ML estimates for possibly hypothetical materials (not simulated directly)

The (0001) surface plane of rhombohedral CaMnO2 (R3, #146) (from the bulk band edges) was studied in ML-DFT-HSE06, where its ionization energy equals 3.89 eV.